# Approximate values from a learned model

ML-r2SCAN meta-GGA gives Cu3O4Ra (No. 65) a hole eff. mass of 0.97 m_e.
ML-r2SCAN+U predicts that CoCsF6Tl2 (No. 87) has a hole eff. mass of 4.6 m_e.
ML-r2SCAN+rVV10 gives Si3H18ClLaNO13P3 (Cc) a hole eff. mass of 18.2 m_e.
ML-r2SCAN meta-GGA gives HKCrO4 (P21/m) a hole eff. mass of 9.4 m_e.
ML-r2SCAN meta-GGA gives BeGd3InO12Sr2Te (No. 3) a hole eff. mass of 5.4 m_e.
ML-r2SCAN+rVV10 gives C14H10N4O6 (No. 14) a hole eff. mass of 7.2 m_e.
ML-r2SCAN+rVV10 predicts that C17H9FAg2O2 (No. 2) has a hole eff. mass of 5.1 m_e.
ML-r2SCAN meta-GGA predicts that Al2GeHgO6 (No. 15) has a hole eff. mass of 3.3 m_e.